Machine-learning estimates, not calculations

When calcium at a tungsten site next to an extra, interstitial chlorine atom in bulk 2H-WSe2 is calculated with ML-predicted HSE06, the binding energy associated with Ca_W(-1) + Cl_i(+1) → Ca_W–Cl_i(0) is 1.32 eV.

We ran ML-HSE06 on one P atom in place of a host S atom paired with an interstitial F atom at nearest-neighbour distance in zinc-blende ZnS and found that its binding energy (positive if they attract) (between neutral defects) is 1.49 eV.